Al₃Zn₄AgSr₂ in P4̄m2
functional: ML-DFT-r2SCAN
bulk modulus: 58 GPa